Task: estimate the ML-r2SCAN+rVV10 result for Ca7Pt3Pd2 (space group I4/mmm).
Answer: imaginary part of the interband dielectric function at 1.25 eV 30.1

Q: What does ML-r2SCAN meta-GGA give for Ba2PtAl3 (space group P6_3/mmc)?
A: The σ_abs/V for a small spherical nanoparticle in water at λ = 700–1350 nm is 7.08 μm²/μm³.

Task: estimate the ML-r2SCAN meta-GGA result for Hf2PdSb3 (space group P-4m2).
Answer: longitudinal elastic wave velocity (v_l) 3.95 km s⁻¹

Task: estimate the ML-r2SCAN+U result for KEuPO4 (space group P21/m).
Answer: Weiss temperature θ_W -2 K

Task: estimate the ML-r2SCAN meta-GGA result for NScZnFe (space group F-43m).
Answer: T_Debye 484 K

Q: What does ML-r2SCAN meta-GGA give for ordered Hf0.5Zr0.5Cu3 (space group Pmm2)?
A: The T_vis of a 10 nm film is 28.2 %.

Task: estimate the ML-DFT (PBEsol) result for NdZrPd4 (space group F-43m).
Answer: volumetric mass density 10.2 g cm⁻³

Q: What does ML-r2SCAN meta-GGA give for HfCuSi (space group I4/mmm)?
A: The imaginary part of the interband dielectric function at 1.25 eV is 17.6.

Q: What does ML-r2SCAN meta-GGA give for Y3NiAl5 (space group P-62m)?
A: The T_Debye is 476 K.

Task: estimate the ML-r2SCAN meta-GGA result for CsAg3Se2 (space group C2/m).
Answer: conduction-band density-of-states effective mass 0.192 m0

Q: What does ML-r2SCAN+rVV10 give for Fd-3m ZnAl2O4(100) on Fm-3m NbN(100)?
A: The smallest cross-interface atomic separation is 1.95 Å.

Q: What does ML-r2SCAN meta-GGA give for ZrRuBi (space group P-1)?
A: The Poisson's ratio σ is 0.315.

Q: What does ML-r2SCAN meta-GGA give for Ba3Sr6Pt (space group R-3m)?
A: The σ_abs/V for a small spherical nanoparticle in water at λ = 400–700 nm is 55.8 μm²/μm³.

Q: What does ML-r2SCAN meta-GGA give for ErPt (space group Cmcm)?
A: The T_vis of a 10 nm film is 30.3 %.

Task: estimate the ML-r2SCAN+U shifted to the HSE06 gap result for Cs2NaMo3F12 (space group R-3m).
Answer: refractive index at a wavelength of 589 nm 1.57

Q: What does ML-r2SCAN meta-GGA give for LaNi2In (space group Fm-3m)?
A: The imaginary part of the interband dielectric function at 0.75 eV is 40.0.